Estimates, from a fitted model

For each compound: ML-estimated volume per atom [Å³ per atom]; ML-estimated thermal conductivity [W m⁻¹ K⁻¹]
As4 Cl2 H8 Ni1 O2: 14.2, 1.6
B3 F12 La1: 13.1, 2.8
As3 Ba5 Br1 O12: 17.9, 1.6
NaH8C5NO4: 9.3, 2.0
FeH5CPO4F: 9.3, 1.6
La0.5Ce0.5IrP3: 18.1, 3.7
B5 Co1 Se10 Sm1: 21, 1.9
Ir1 Ni1 Sn4: 20, 32